Estimated by a model fitted to DFT

Q: What does estimated r2SCAN give for migration of the P_{O}–V_{O} pair in θ-aluminium oxide (q = +3)?
A: The migration barrier is 2.43 eV.

Task: estimate the ML-HSE06 result for a complex of As at the N position and As at the N position in aluminum nitride (remark: shallow levels aren't counted).
Answer: transition level above valence band (+3/+2) 0.29 eV